Crystal & Symmetry & Theory & Static dielectric constant \\
\hline
Ac2ScAlO6 & R-3 & ML-DFT (r2SCAN) & 29.5 \\
lanthanum phosphate (LaPO$_{4}$) & Cmme & ML-r2SCANh & 10.8 \\
C$_{10}$H$_{14}$N$_{2}$O$_{2}$S & P$\bar{1}$ & ML-hybrid DFT (HSE06) & 3.92 \\
knebelite (FeMnSiO$_{4}$) & - & ML-r2SCAN+U and HSE06 & 9.8 \\